Surrogate-model predictions

{"compound": "Pb(001) on TiSi(001) (FeB structure)", "method": "ML-r2SCAN+rVV10", "remark": "this method has passed no lab check, and failed one on pairs that react", "interface separation energy [J m⁻²]": 1.35}
{"compound": "NbN(100) (Fm3̄m)/Cu₃Au(111) (Pm3̄m) interface", "method": "ML-r2SCAN+rVV10", "work of separation per unit area [J m⁻²]": 1.98}
{"compound": "I4/mmm SrO2(001) on Pca21 ZrO2(100)", "method": "ML-r2SCAN+rVV10", "work of separation per unit area [J m⁻²]": 1.18}
{"compound": "Ti₆O(0001) (P3̄1c)/LuS(100) (Fm3̄m) interface", "method": "ML-r2SCAN+rVV10", "work of separation per unit area [J m⁻²]": 2.28}
{"compound": "MgAg(110) (Pm3̄m)/BeO₂H₂(001) (P2₁2₁2₁) interface", "method": "ML-r2SCAN+rVV10", "remark": "this method failed a lab check: work of separation", "work of separation per unit area [J m⁻²]": 0.67}
{"compound": "TiAlN₂(001) (P4/mmm) [rock salt (100)]/Ru₂Si(001) (Pnma) interface", "method": "ML-r2SCAN+rVV10", "work of separation per unit area [J m⁻²]": 3.58}
{"compound": "Fe(110) on Mo-terminated Mo₂B(001)", "method": "ML-r2SCAN+rVV10", "remark": "this method has passed no lab check, and failed one on pairs that react", "interface separation energy [J m⁻²]": 5.01}
{"compound": "TiAl(101) (P4/mmm)/ZrRu(100) (Pm3̄m) interface", "method": "ML-r2SCAN+rVV10", "work of separation per unit area [J m⁻²]": 4.64}
{"compound": "ZrSi(010) (Cmcm)/Nb₃Si(100) (P4₂/n) interface", "method": "ML-r2SCAN+rVV10", "work of separation per unit area [J m⁻²]": 3.51}
{"compound": "TiTe₂(0001) (P3̄m1)/NdCd(100) (Pm3̄m) interface", "method": "ML-r2SCAN+rVV10", "work of separation per unit area [J m⁻²]": 1.76}
{"compound": "V₃B₄(001) (Immm)/Cu₃NbS₄(110) (P4̄3m) interface", "method": "ML-r2SCAN+rVV10", "remark": "this method failed a lab check: work of separation", "work of separation per unit area [J m⁻²]": 1.81}
{"compound": "BaS₃(001) (P4̄2₁m)/HfO₂(001) (Pbca) interface", "method": "ML-r2SCAN+rVV10", "work of separation per unit area [J m⁻²]": 0.74}
{"compound": "Ti₂O(0001) (P3̄m1)/Zr(0001) (P6₃/mmc) interface", "method": "ML-r2SCAN+rVV10", "work of separation per unit area [J m⁻²]": 4.05}
{"compound": "TmIn₃(110) (Pm3̄m)/TiO₂(101) (I4₁/amd) interface", "method": "ML-r2SCAN+rVV10", "remark": "this method failed a lab check: work of separation", "work of separation per unit area [J m⁻²]": 1.4}
{"compound": "Hf₂S(0001) (P6₃/mmc)/WB₂(0001) (P6₃/mmc) interface", "method": "ML-r2SCAN+rVV10", "work of separation per unit area [J m⁻²]": 5.86}
{"compound": "RuAl(111) (Pm3̄m)/ScTe(101̄3) (P6₃/mmc) interface", "method": "ML-r2SCAN+rVV10", "work of separation per unit area [J m⁻²]": 3.79}
{"compound": "PdCu₃(110) (Pm3̄m)/CsICl₂(101̄1) (R3̄m) interface", "method": "ML-r2SCAN+rVV10", "remark": "this method failed a lab check: work of separation", "work of separation per unit area [J m⁻²]": 1.62}
{"compound": "PaAs₂(001) (P4/nmm)/ScPd₃(111) (Pm3̄m) interface", "method": "ML-r2SCAN+rVV10", "work of separation per unit area [J m⁻²]": 2.45}
{"compound": "Nb₅N₆(0001) (P6₃/mcm)/BN(111)B (F4̄3m) interface", "method": "ML-r2SCAN+rVV10", "remark": "this method failed a lab check: work of separation", "work of separation per unit area [J m⁻²]": 3.81}
{"compound": "Ni₃S₂(011̄2) (R32)/Ba₃P₄(010) (Fdd2) interface", "method": "ML-r2SCAN+rVV10", "remark": "this method failed a lab check: work of separation", "work of separation per unit area [J m⁻²]": 1.53}
{"compound": "WSi₂(110) (I4/mmm)/ZrB₂(101̄1) (P6/mmm) interface", "method": "ML-r2SCAN+rVV10", "work of separation per unit area [J m⁻²]": 3.78}
{"compound": "Hf₃Te₂(001) (I4/mmm)/GeS(100) (Pnma) interface", "method": "ML-r2SCAN+rVV10", "remark": "this method failed a lab check: work of separation", "work of separation per unit area [J m⁻²]": 0.33}
{"compound": "BaMoO₃(110) (Pm3̄m)/LaSeF(101̄2) (P6₃/mmc) interface", "method": "ML-r2SCAN+rVV10", "remark": "this method failed a lab check: work of separation", "work of separation per unit area [J m⁻²]": 1.63}
{"compound": "Cs₂ZrCl₆(110) (Fm3̄m)/Gd₂Ti₂O₇(110) (Fd3̄m) interface", "method": "ML-r2SCAN+rVV10", "work of separation per unit area [J m⁻²]": 0.54}
{"compound": "Pt₂Si(112) (I4/mmm)/NbAu₂(101̄1) (P6/mmm) interface", "method": "ML-r2SCAN+rVV10", "work of separation per unit area [J m⁻²]": 3.14}
{"compound": "R-3c LaAlO3(01-12) on R-3m KLaO2(10-14)", "method": "ML-r2SCAN+rVV10", "work of separation per unit area [J m⁻²]": 1.04}
{"compound": "Bi(0001) (R3̄m)/Cu₂SnS₃(010) (Cc) interface", "method": "ML-r2SCAN+rVV10", "remark": "this method failed a lab check: work of separation", "work of separation per unit area [J m⁻²]": 0.56}
{"compound": "LaN(100) (Fm3̄m)/BaF₂(111) (Fm3̄m) interface", "method": "ML-r2SCAN+rVV10", "work of separation per unit area [J m⁻²]": 0.65}
{"compound": "Ru₅Si₃(010) (Pbam)/YGa₂(101̄1) (P6/mmm) interface", "method": "ML-r2SCAN+rVV10", "work of separation per unit area [J m⁻²]": 3.4}
{"compound": "IrSi(011) (Pnma)/SrPd₅(101̄0) (P6/mmm) interface", "method": "ML-r2SCAN+rVV10", "work of separation per unit area [J m⁻²]": 3.28}
{"compound": "I41/amd MoB(001) on I4/m Ta4N5(001)", "method": "ML-r2SCAN+rVV10", "work of separation per unit area [J m⁻²]": 3.78}
{"compound": "La(0001) (P6₃/mmc)/CsICl₂(011̄2) (R3̄m) interface", "method": "ML-r2SCAN+rVV10", "remark": "this method failed a lab check: work of separation", "work of separation per unit area [J m⁻²]": 2.63}